| compound | space group | case | theory | remark | result |
|---|---|---|---|---|---|
| tetragonal MnWO₃ | No. 81 | - | ML-HSE | - | predicted band-gap energy 1.1 eV |
| HfPt3Sb2 | P4/mmm | - | ML-r²SCAN | - | bulk elastic modulus 136 GPa |
| trigonal CaFeTeO₆ (0001) | No. 149 | - | ML-r2SCAN+U+rVV10 | - | ionization energy 4.9 eV |
| tetragonal LaFeIn₅ (201) | No. 123 | - | ML-r²SCAN | - | work function Φ 3.8 eV |
| cubic Cs₂KInBr₆ | No. 225 | - | ML-r2SCAN+rVV10 | - | effective mass of holes 2.4 m_0 |
| TaNb2Sb | Ama2 | - | ML-r²SCAN | - | bulk elastic modulus 189 GPa |
| cubic Mg₃ZnO₄ | No. 215 | Li-for-Mg substitution | ML-HSE | further charges may be stable | acceptor ionization energy (0/-) 1.1 eV |
| GaN with a Ga₀.₇Nd₀.₃O₁.₅ overlayer | - | - | ML-r2SCAN with hybrid band edges | a learned potential made the glass; this method failed a lab check; 4f levels left out | conduction band discontinuity (barrier for electrons) 0.8 eV |
| cubic Mg₆NiO₈ | No. 225 | V_Ni migration, ion charge: 3, path: the easiest | ML-r2SCAN on a learned potential's paths | - | diffusion barrier 2.7 eV |
| LaTe contact to ZnO(0001̄) | - | - | ML-r2SCAN with HSE06 band edges | this method failed a lab check | n-SBH 0.3 eV |
| YZn₃ contact to AlGaSb₂(110) | - | - | ML-r2SCAN with HSE06 band edges | this method failed a lab check | n-SBH 0.3 eV |
| trigonal La₆MgHgS₁₇ | No. 149 | - | ML-HSE | - | formation energy -1.6 eV per atom |
| amorphous Ta57Ba43 oxide | - | - | ML-r2SCAN+rVV10 | a learned potential made the glass | modulus of elasticity 56 GPa |
| rhombohedral K₃Ba₂Bi₅O₁₅ (101̄0) | No. 166 | - | ML-r2SCAN+rVV10 | - | work function Φ 5.1 eV |
| orthorhombic K₃Th₃Cu₇Se₅S₆ | No. 63 | - | ML-r2SCAN+rVV10 | - | isotopically pure average lattice thermal conductivity at 300 K (r2SCAN, BTE) 1.0 W/(m·K) |
| hexagonal Zr₂SbP (101̄0) | No. 194 | - | ML-r²SCAN | - | work function Φ 4.2 eV |